Output of a DFT surrogate for possibly hypothetical materials

ML-r²SCAN+rVV10 run on TlPbAuSe2 (#6) finished: shear modulus = 11.4 GPa
ML-r²SCAN+rVV10 with HSE06 band edges run on selenium(10-10)/monoclinic gallium oxide (100) finished: valence offset (film less substrate) = 2.44 eV
ML-r²SCAN run on Co81B12Hf7 metallic glass (remark: a learned potential made the glass; the modulus is about 15% above a fully relaxed glass's) finished: Young's modulus = 161 GPa
ML-r²SCAN with hybrid band edges run on amorphous Ga0.7Y0.3O1.5 on Si (remark: a learned potential made the glass; this method failed a lab check) finished: electron barrier = 0.18 eV
ML-r²SCAN run on CaBi2F8 (C2/m) (remark: without LO-TO splitting) finished: highest zone-center phonon = 455 cm-1
ML-r²SCAN run on FeGe6Rh (#64) finished: bulk modulus = 106 GPa
ML-r²SCAN+rVV10 with HSE06 band edges run on ML zirconium nitride chloride supported on titanium nitride (100) (remark: this method failed a lab check) finished: electron barrier = -0.04 eV
ML-r²SCAN run on a-SiO2-Ta2O5-B2O3 (molar ratio 64.9:20.9:14.2) (remark: a learned potential made the glass) finished: static dielectric constant = 6.77